* InPO₄(011) covered by Co₂FeAl(100): ML-r2SCAN+rVV10 with HSE06 band edges (remark: this method failed a lab check) Schottky barrier Φn 1.3 eV
* Rh(111) on NaCl(001) (rock salt structure): ML-r2SCAN+rVV10 (remark: this method failed a lab check) interfacial cleavage energy 0.5 J m-2